Surrogate-model predictions

When B on Si's site next to interstitial Na in zinc-blende SiGe [F-43m] (an ordered alloy) is calculated with estimated HSE06, the complex binding energy for Fermi energy at mid-gap (positive = bound) is 0.34 eV. When the W_Ge-B_Ge complex in germanium is calculated with estimated HSE06, the complex binding energy for (B_Ge-W_Ge)[0] formed from B_Ge[1-] + W_Ge[1+] (positive = bound) is 0.23 eV. We ran surrogate HSE06 on interstitial F next to interstitial N in monoclinic HfO2 [P21/c] and found that its complex binding energy for (F_i-N_i)[0] formed from F_i[1-] + N_i[1+] (positive = bound) is 1.02 eV. We ran surrogate HSE06 on the Lu_In-C_In complex in indium phosphide and found that its complex binding energy for neutral pair from neutral constituents (positive = bound) is 0.24 eV.